Estimates for ideal, clean interfaces

formula & theory & remark & work of separation [J/m²] \\
\hline
rhombohedral B$_{13}$C$_{2}$(0001)/palmierite-type Ba$_{3}$P$_{2}$O$_{8}$(0001) stack & ML-estimated r²SCAN+rVV10 & this method failed a lab check: work of separation & 1.1 \\
CaCu5-type YCo$_{5}$(10-10)/fcc Ag(100) stack & ML-estimated r²SCAN+rVV10 & - & 2.7 \\
cubic YPt$_{3}$(100)/tetragonal AgLaOS(001) stack & ML-estimated r²SCAN+rVV10 & this method failed a lab check: work of separation & 2.3 \\
fcc Ni(100)/tetragonal LaCuOS(001) stack & ML-estimated r²SCAN+rVV10 & this method failed a lab check: work of separation & 2.5 \\
orthorhombic TlI(010)/monoclinic ZnSiO$_{3}$(100) stack & ML-estimated r²SCAN+rVV10 & - & 1 \\
cubic Mo$_{3}$Si(110)/cubic PbS(110) stack & ML-estimated r²SCAN+rVV10 & this method failed a lab check: work of separation & 2.5 \\
P6/mmm HfB2(11-20) on R-3m GeSb2Te4(0001) & ML-estimated r²SCAN+rVV10 & this method failed a lab check: work of separation & 1.2 \\
Cc Cu2SnS3(010) on Pnma YAlO3(001) & ML-estimated r²SCAN+rVV10 & - & 1.4 \\
hexagonal Ti$_{3}$Se$_{4}$(10-10)/sulvanite-type Cu$_{3}$TaTe$_{4}$(110) stack & ML-estimated r²SCAN+rVV10 & this method failed a lab check: work of separation & 0.9 \\
cubic LaNi$_{2}$(110)/tetragonal Mn$_{2}$Au(001) stack & ML-estimated r²SCAN+rVV10 & - & 3 \\
Fd-3m MgAl2O4(110) on Cmc21 BaMgF4(010) & ML-estimated r²SCAN+rVV10 & - & 1 \\
hexagonal Ti$_{2}$InN(0001)/B2 ErMg(111) stack & ML-estimated r²SCAN+rVV10 & - & 3.3 \\
tetragonal NbP(001)/hexagonal Zr(10-10) stack & ML-estimated r²SCAN+rVV10 & - & 4.5 \\
TiO$_{2}$(110) (brookite type) covered by Ag(001) & ML-estimated r²SCAN+rVV10 & this method failed a lab check: a work of adhesion's change between two substrates & 0.8 \\
α-V$_{3}$S(100)/C15 ZrW$_{2}$(110) stack & ML-estimated r²SCAN+rVV10 & - & 4.6 \\
bcc W(111)/rhombohedral TlErS$_{2}$(0001) stack & ML-estimated r²SCAN+rVV10 & this method failed a lab check: work of separation & 1.1 \\
rhombohedral GeTe(11-20)/orthorhombic TcP$_{3}$(100) stack & ML-estimated r²SCAN+rVV10 & - & 0.9 \\
Hf-terminated orthorhombic perovskite-type SrHfO$_{3}$(101) covered by Ce(001) & ML-estimated r²SCAN+rVV10 & this method failed a lab check: a work of adhesion's change between two substrates & 1.8 \\
rock-salt TbAs(100)/rhombohedral Pt$_{2}$Te$_{3}$(0001) stack & ML-estimated r²SCAN+rVV10 & - & 0.5 \\
cubic MgAu(111)/orthorhombic InS(100) stack & ML-estimated r²SCAN+rVV10 & this method failed a lab check: work of separation & 1.1 \\
B2 YAg(111)/orthorhombic YGe(010) stack & ML-estimated r²SCAN+rVV10 & - & 2.1 \\
Im-3m Na(100) on Fm-3m CrN(100) & ML-estimated r²SCAN+rVV10 & this method failed a lab check: work of separation & 1 \\
scheelite-type PbWO$_{4}$(001) covered by Mg(0001) & ML-estimated r²SCAN+rVV10 & this method failed a lab check: a work of adhesion's change between two substrates & 0.8 \\
MnP-type NiSi(210) covered by Be(0001) & ML-estimated r²SCAN+rVV10 & this method has passed no lab check, and failed one on pairs that react & 3 \\